None of the values below was calculated or measured; each is a machine-learned estimate of what the named method would yield. Some random noise has been added.

Entry for Al substituting for Si at the boundary between Si(110) and a film of PdSi (remark: an idealized interface): estimated r2SCAN segregation energy (final minus initial energy as the dopant leaves the semiconductor interior for the best interface site) = about -0.9 eV.
The value we adopt for the estimated r2SCAN best-site segregation energy of one Be atom in place of a host Ge atom at the boundary between Ge(001) and a film of La5Si3 (remark: an idealized interface) is -1.33 eV.
For the segregation energy (best interface site versus semiconductor bulk, negative values favour pile-up) for the B-on-Si substitution at the interface between WGe2 and Si(001) (remark: an idealized interface), the estimated r2SCAN value is -0.4 eV.
When a single Te atom replacing Si at the buried interface of WSi2-covered Si(001) (remark: an idealized interface) is treated with estimated r2SCAN, the dopant segregation energy (best interface site relative to the semiconductor interior, negative if the interface is preferred) is -2.28 eV.
In this work, the bulk-to-interface segregation energy for interstitial Na at the interface of La (fcc) on Ge(111) (remark: an idealized interface) at the estimated r2SCAN level is about -1.1 eV.
For the segregation energy (minimum dopant energy over interface sites minus its energy within the semiconductor) of interstitial Ni at the buried interface of Sr (fcc)-covered Ge(001) (remark: an idealized interface), estimated r2SCAN yields -1.4 eV.
Checked the estimated r2SCAN segregation energy per dopant atom for a single B interstitial where amorphous Dy0.9Si0.1O1.55 meets SiGe(001) (remark: an idealized interface; a learned potential made the glass) and got -7.3 eV.
At the estimated r2SCAN level, the segregation energy for the Al-on-Si substitution at the buried interface of Pd (fcc)-covered Si(001) (remark: an idealized interface) is -1.4 eV.
Note that the estimated r2SCAN interface segregation energy (lowest-energy interface site minus semiconductor bulk site) for substitutional B in the interfacial region of ZrGe2/Ge(001) (remark: an idealized interface) is -0.4 eV.
Our estimated r2SCAN estimate of the segregation energy (best interface site versus semiconductor bulk, negative values favour pile-up) for a single P atom replacing Ge at the interface of Ge(110) with an overlayer of Mo3Si (A15) (remark: an idealized interface) is -1.63 eV.
For one Cr atom in an interstitial position located at the Si(111)/ZrW2 boundary (remark: an idealized interface), the segregation energy (minimum dopant energy over interface sites minus its energy within the semiconductor) expected from estimated r2SCAN is about -2.0 eV.
